crystal & method & remark & unrelaxed work of separation [J/m²] \\
\hline
Al3Ta on an a-HfO2 substrate, with 7 interfacial O atoms per nm² & ML-DFT (r2SCAN) & a learned potential made the glass & 2.85 \\
Sr on an a-HfSiO4 substrate, with 2 interfacial O atoms per nm² & ML-DFT (r2SCAN) & a learned potential made the glass & 2.62 \\
crystalline V3TiN4 on an a-SiO2 substrate & ML-DFT (r2SCAN) & a learned potential made the glass & 0.62 \\
V3Nb on an a-ZrO2 substrate, with 2 interfacial O atoms per nm² & ML-DFT (r2SCAN) & a learned potential made the glass & 3.80 \\